Estimates, from a fitted model

For each compound: ML-estimated high-frequency dielectric constant; ML-estimated room-temperature thermal conductivity [W/(cm K)]; ML-estimated bandgap [eV]; ML-estimated shear modulus [GPa]
Ge₀.₉₅Mg₀.₀₅Se (#62): 13.4 0.0150 1.24 19
CoZr₀.₉₅Pb₀.₀₅O₃ (cobalt zirconium lead oxide): 4.62 0.0360 2.73 76
CsScBr₄ (cesium scandium bromide): 3.13 0.0066 3.97 7.3
AsF₃: 2.27 0.0129 6.23 7.0
MgGeP₂: 8.2 0.215 2.08 33
Ta₂TiTeO₁₀: 4.71 0.0246 3.42 80
BaCa2O3: 3.60 0.0408 5.50 58
K2Zn2Si6O15: 2.37 0.0224 6.61 30
LiTaSnO₅ (lithium tantalum tin oxide) (#62): 4.02 0.0390 4.32 72
InSb₀.₂₅P₀.₇₅: 10.9 0.092 0.89 30
Cl3N (Pnma): 3.40 0.0151 3.89 4.3
Ba₂Cu(ClS)₂: 4.62 0.0103 1.89 20
CsFe(SO₄)₂: 2.94 0.0293 2.61 24
K₂BaCd₁₀P₈ (potassium barium cadmium phosphide): 10.4 0.0166 1.11 24
TlTaO₄ (thallium tantalum oxide): 5.0 0.0466 3.33 58
Rb2Cu2Ti8O19 (P21/m): 4.59 0.0216 2.11 52
W0.5Mo0.5O3: 5.4 0.0470 2.62 53
COCl: 2.67 0.0258 4.77 4.8
Fe₀.₈₅Cu₀.₁₅Cr₂Se₄ (iron copper chromium selenide): 13.6 0.0232 0.63 34
CdH₂ (cadmium hydride): 5.2 0.0370 3.41 14
Ge0.8471Si0.1495Te: 31.4 0.0120 0.69 19
Rb₃Ce₃LiScTe₈: 5.5 0.0072 1.59 14
K₂Se₇C₂: 4.64 0.0106 2.43 6.4
Cs₄Zn₂Sb₂O₇: 3.23 0.0099 3.84 14
BaTeSe₃: 7.8 0.0059 1.43 15
Rb₀.₅K₀.₅Br (rubidium potassium bromide): 2.35 0.0206 6.93 7.1
Ba₂FeInO₅ (barium iron indium oxide): 4.33 0.0318 2.29 47
RbMnF2.7Cl0.3: 2.21 0.0202 7.04 29
CsGdH₈N₄: 3.07 0.0171 3.54 14
In(BO2)3: 2.93 0.094 5.24 65
Pb₀.₆₂Sn₀.₃₈Te (lead tin telluride): 38.5 0.0182 0.11 24
Ca₃Rh₄O₉ (calcium rhodium oxide): 7.0 0.064 1.67 77